Task: estimate the ML-r2SCAN with HSE06 band edges result for B incorporated on the Sn sublattice (B_{Sn}) in Cu2ZnSnS4 (Pmn21) (remark: further charges may be stable).
Answer: transition level above valence band (0/-1) 0.06 eV

Task: estimate the ML-r2SCAN with HSE06's shift result for Zr0.35Ca0.23In0.21B0.21O1.56 glass (remark: a learned potential made the glass; this method failed a lab check).
Answer: estimated Tauc gap 4.74 eV

Task: estimate the ML-PBEsol result for La6CoBrN2 (P-3m1).
Answer: bulk modulus 47.6 GPa

Q: What does ML-r2SCAN with HSE06 band edges give for N on O's site in Na5Ti2SbO9 (R-3m) (in the growth that favours it most) (remark: further charges may be stable)?
A: The formation energy with Fermi level in mid gap is 3.06 eV.

Q: What does ML-vdW-DF-cx give for Zn4OS3 (P-43m)?
A: The formation energy is -0.93 eV/atom.

Q: What does ML-r2SCAN+rVV10 give for the Sn(100)/TiB(210) interface (remark: this method failed a lab check)?
A: The work of separation is 2.21 J/m².

Task: estimate the ML-r2SCAN+rVV10 with HSE06 band edges result for the HfSe2 monolayer/Zn(0001) interface (remark: this method failed a lab check).
Answer: electron barrier 0.22 eV

Task: estimate the ML-r2SCAN result for HfCoZnAl (F-43m).
Answer: formation energy -0.33 eV/atom

Q: What does ML-r2SCANh give for LiCa2Al(CN2)4 (Pban)?
A: The electronic permittivity is 3.22.

Task: estimate the ML-r2SCAN result for MgIr4Sn6 (I-42m).
Answer: plasma frequency 2.96 eV

Task: estimate the ML-r2SCAN result for Hf0.05B0.63C0.32 glass (ρ = 1.976 g/cm³) (remark: a learned potential made the glass).
Answer: static dielectric constant 14.0

Q: What does ML-r2SCAN+rVV10 with HSE06 band edges give for cubic NaCl(100)/CoAs2(010) (Pnnm)?
A: The valence offset (film less substrate) is -2.22 eV.

Q: What does ML-r2SCAN+rVV10 give for Fm-3m Pt(100) on C2/m BiS2(10-1) (remark: this method failed a lab check)?
A: The work of separation is 2.55 J/m².

Task: estimate the ML-r2SCAN+rVV10, without spin-orbit coupling, averaged at 300 K, over all directions result for NaH (Fm-3m).
Answer: mean hole mass 1.37 mₑ

Task: estimate the ML-PBEsol result for the (10-12) surface of Hf3ThCu4N8 (P-31m).
Answer: surface energy 1.12 J/m2

Task: estimate the ML-RPBE result for the (100) surface of Fe2CoAg4 (I4/mmm).
Answer: adsorption energy of N by RPBE 0.34 eV

Task: estimate the ML-r2SCAN result for NbNi2BC2 (C2/m).
Answer: estimated band gap 0.00 eV

Q: What does ML-r2SCAN+rVV10 give for the (120) surface of Cd4PTe2I (Pmn21) (from the bulk band edges)?
A: The ionization energy is 5.60 eV.

Q: What does ML-r2SCAN give for GeV4Se8 (101) (I-4m2)?
A: The adsorption energy of CO by r2SCAN is -0.89 eV.

Q: What does ML-r2SCAN give for La2Mg4NiCu (Amm2)?
A: The plasma frequency is 2.92 eV.

Q: What does ML-r2SCAN+rVV10 give for Mg(0001) on Pd2Si(11−21) (Fe2P structure) (remark: this method failed a lab check)?
A: The work of separation is 2.27 J/m².

Q: What does ML-r2SCAN+rVV10 give for AgIn32As7P24 (Cmm2)?
A: The shear modulus is 28.6 GPa.

Task: estimate the ML-r2SCAN result for Zr2Ti2MnCoSi4 (100) (P-4m2).
Answer: surface energy 2.15 J/m2

Task: estimate the ML-HSE06 result for Tl2Te3 (Cmc21).
Answer: estimated band gap 0.62 eV